{"compound": "P4mm PbTiO₃(100) covered by F4̄3m ScPtSb(110)", "method": "ML-r2SCAN+rVV10 with HSE06 band edges", "barrier height for electrons going from PbTiO₃ to ScPtSb [eV]": 0.74}
{"compound": "P21/c Ba3P14(010) on I41/amd ZrSiO4(100)", "method": "ML-r2SCAN+rVV10 with HSE06 band edges", "barrier height for electrons going from ZrSiO₄ to Ba₃P₁₄ [eV]": -0.86}